{"formula": "La3Au/a-HfO2 interface, interfacial oxygen 4.5 nm⁻²", "xc": "ML-DFT-r2SCAN", "remark": "a learned potential made the glass", "unrelaxed work of separation [J/m²]": 3.61}
{"formula": "La3ScAs2P2", "sg": "P1", "case": "(110) face", "xc": "ML-RPBE", "adsorption energy of H by RPBE [eV]": -0.03}